film of NiAl (110) on Ta2O5 (100) by ML-r2SCAN+rVV10 (remark: this method failed a lab check) -> interface separation energy 0.85 J/m²